BaTe2 (I4/mcm), F on Te's site, in the growth that favours it most; ML-r²SCAN+rVV10 with HSE06 band edges (remark: further charges may be stable); formation energy (E<sub>F</sub> = E<sub>g</sub>/2): 1.22 eV
Gd<sub>6</sub>GeO<sub>8</sub>(AsO<sub>4</sub>)<sub>2</sub> (Ima2), missing Gd atom, in the growth that favours it most; ML-r²SCAN with HSE06 band edges (remark: further charges may be stable); formation energy (E<sub>F</sub> = E<sub>g</sub>/2): 2.58 eV
BaLaCuSe<sub>2</sub>S (Cmcm), missing Se atom, in the growth that favours it most; ML-r²SCAN+rVV10 with HSE06 band edges (remark: further charges may be stable); formation energy (E<sub>F</sub> = E<sub>g</sub>/2): 2.63 eV
Y2Si2O7 (P21/c), interstitial Bi; an ML model of the study of a defect (r²SCAN, against HSE06's band edges) (remark: further charges may be stable); E<sub>form</sub> (mid-gap Fermi level, growth conditions favoring the defect): 4.02 eV
garnet-type Ca<sub>3</sub>In<sub>2</sub>Si<sub>3</sub>O<sub>12</sub>, La-for-Ca substitution, in the growth that favours it most; ML-r²SCAN with HSE06 band edges (remark: further charges may be stable); formation energy (E<sub>F</sub> = E<sub>g</sub>/2): -0.44 eV
Rb<sub>2</sub>TeS<sub>4</sub> (C2/m), H interstitial, in the growth that favours it most; ML-r²SCAN+rVV10 with HSE06 band edges (remark: further charges may be stable); formation energy (E<sub>F</sub> = E<sub>g</sub>/2): 1.22 eV
Zn8Se7S (F-43m), N on Se's site; an ML model of the study of a defect (r²SCAN, against HSE06's band edges) (remark: further charges may be stable); E<sub>form</sub> (mid-gap Fermi level, growth conditions favoring the defect): 1.60 eV
SnGe<sub>2</sub>Se<sub>3</sub> (P2<sub>1</sub>/m), Ge-on-Se antisite, in the growth that favours it most; ML-r²SCAN+rVV10 with HSE06 band edges (remark: further charges may be stable); formation energy (E<sub>F</sub> = E<sub>g</sub>/2): 1.30 eV
ZnSiAs<sub>2</sub> (I-42d), Li-for-Zn substitution, in the growth that favours it most; ML-r²SCAN+rVV10 with HSE06 band edges (remark: further charges may be stable); formation energy (E<sub>F</sub> = E<sub>g</sub>/2): 0.03 eV
trirutile ZnSb<sub>2</sub>O<sub>6</sub>, Br interstitial, in the growth that favours it most; ML-r²SCAN with HSE06 band edges (remark: further charges may be stable); formation energy (E<sub>F</sub> = E<sub>g</sub>/2): 6.88 eV
BiIrS (P213), S vacancy, in the growth that favours it most; ML-r²SCAN+rVV10 with HSE06 band edges (remark: further charges may be stable); formation energy (E<sub>F</sub> = E<sub>g</sub>/2): 2.43 eV
GeSi<sub>3</sub> (P-4m2), B interstitial; an ML model of the study of a defect (r²SCAN, against HSE06's band edges) (remark: further charges may be stable); E<sub>form</sub> (mid-gap Fermi level, growth conditions favoring the defect): 4.11 eV